Estimates from a network trained on simulations (not simulated directly).

ML-r²SCAN run on tetragonal GaIn intermetallic in I4_1/amd finished: unscreened plasma frequency = 9.66 eV
ML-r²SCAN run on orthorhombic BaIr2Zn5 intermetallic in Pmmm finished: unscreened plasma frequency = 4.16 eV
ML-r²SCAN run on Li2Mg2Ga in Cmcm finished: unscreened plasma frequency = 5.42 eV
an ML model of the bands' velocities (r2SCAN, with PBEsol's spin-orbit correction) run on tetragonal VMo7 intermetallic in P4/mmm finished: r2SCAN plasma frequency = 6.81 eV